thallium copper selenide TlCuSe2 (No. 122)
functional: ML-r2SCAN
reflectance at a wavelength of 550 nm: 31.5 %

zirconium aluminum germanide Zr2Al3Ge (No. 69)
functional: ML-r2SCAN
reflectance at a wavelength of 550 nm: 52.6 %